| formula | symmetry | system | functional | remark | defect formation energy with E$_{F}$ halfway between the VBM and CBM [eV] |
|---|---|---|---|---|---|
| Ca1 Hf1 Na2 O4 | P2/m | gallium-for-hafnium substitution ($\mathrm{Ga_{Hf}}$), in the growth that favours it most | ML-r2SCAN with HSE06 band edges | further charges may be stable | 0.4 |